Neural-network predictions for real and hypothetical materials (not simulated directly)

With ML-r2SCAN+U, we obtain for the (11-20) surface of MnFeTi(PO4)3 (space group R3c) (from the bulk band edges) an ionization energy of 8.98 eV.